Surrogate-model predictions

ML-predicted r2SCAN+rVV10 run on Fm-3m Au(110) on Im-3m Cs(110) finished: interfacial work of separation = 1.21 J/m²
ML-predicted r2SCAN+rVV10 run on Cd(0001) coating on ZnAl2O4(001) (remark: this method failed a lab check: a work of adhesion's change between two substrates) finished: interfacial work of separation = 0.51 J/m²
ML-predicted r2SCAN+rVV10 run on tetragonal HfH2(101) on top of tetragonal ZnF2(101) (remark: this method failed a lab check: work of separation) finished: interfacial work of separation = 1.65 J/m²
ML-predicted r2SCAN+rVV10 run on 413 MAX phase AlTi4N3(0001) on top of delafossite PtCoO2(0001) finished: interfacial work of separation = 7.89 J/m²
ML-predicted r2SCAN+rVV10 run on CoAl(110) coating on Ta2B(101) (remark: this method has passed no lab check, and failed one on pairs that react) finished: interfacial work of separation = 4.26 J/m²
ML-predicted r2SCAN+rVV10 run on P-4m2 AlGaAs2(100) [zincblende (110)] on Pnnm InS(100) finished: interfacial work of separation = 1.04 J/m²
ML-predicted r2SCAN+rVV10 run on Pnma PtSi(101) on Pm-3m LaZn(110) finished: interfacial work of separation = 3.15 J/m²
ML-predicted r2SCAN+rVV10 run on trigonal Ta2C(0001) on top of trigonal CaZn2P2(0001) (remark: this method failed a lab check: work of separation) finished: interfacial work of separation = 2.62 J/m²
ML-predicted r2SCAN+rVV10 run on fcc Cu(111) on top of fluorite-type PtIn2(110) finished: interfacial work of separation = 2.48 J/m²
ML-predicted r2SCAN+rVV10 run on monoclinic MoO2(10-1) on top of rhombohedral ZnPdF6(0001) (remark: this method failed a lab check: work of separation) finished: interfacial work of separation = 1.01 J/m²
ML-predicted r2SCAN+rVV10 run on scheelite CaWO4(001) on top of orthorhombic LiC(101) finished: interfacial work of separation = 0.57 J/m²
ML-predicted r2SCAN+rVV10 run on cubic HfC(100) on top of tetragonal Ba4Sb2O(101) (remark: this method failed a lab check: work of separation) finished: interfacial work of separation = 0.84 J/m²
ML-predicted r2SCAN+rVV10 run on Na(110) coating on Si-ended V3Si(111) (remark: this method has passed no lab check, and failed one on pairs that react) finished: interfacial work of separation = 1.27 J/m²
ML-predicted r2SCAN+rVV10 run on cubic TiC(100) on top of chalcopyrite ZnSnSb2(100) (remark: this method failed a lab check: work of separation) finished: interfacial work of separation = 0.99 J/m²
ML-predicted r2SCAN+rVV10 run on Pm-3m TmMg(110) on Pm-3m PrMg(100) finished: interfacial work of separation = 1.71 J/m²
ML-predicted r2SCAN+rVV10 run on defect chalcopyrite ZnIn2Se4(100) on top of cubic AlP(110) finished: interfacial work of separation = 0.69 J/m²
ML-predicted r2SCAN+rVV10 run on L10 NbIr(100) on top of cubic ScF3(100) (remark: this method failed a lab check: work of separation) finished: interfacial work of separation = 1.06 J/m²
ML-predicted r2SCAN+rVV10 run on cubic YIr2(111) on top of TaN(11-20) (P-62m) finished: interfacial work of separation = 3.17 J/m²
ML-predicted r2SCAN+rVV10 run on trigonal HfTe2(0001) on top of body-centered tetragonal In(101) finished: interfacial work of separation = 0.46 J/m²
ML-predicted r2SCAN+rVV10 run on FeB-type ZrGe(110) on top of fcc Pt(110) finished: interfacial work of separation = 4.84 J/m²
ML-predicted r2SCAN+rVV10 run on β-In2S3(001) on top of cubic Cu3VS4(100) finished: interfacial work of separation = 0.85 J/m²
ML-predicted r2SCAN+rVV10 run on fluorite-type DyH2(111) on top of trigonal BaMg2P2(0001) (remark: this method failed a lab check: work of separation) finished: interfacial work of separation = 0.94 J/m²
ML-predicted r2SCAN+rVV10 run on trigonal Ni2In3(01-11) on top of Td-WTe2(001) finished: interfacial work of separation = 0.76 J/m²
ML-predicted r2SCAN+rVV10 run on tetragonal TiH2(112) on top of cubic LaAlO3(110) (remark: this method failed a lab check: work of separation) finished: interfacial work of separation = 1.95 J/m²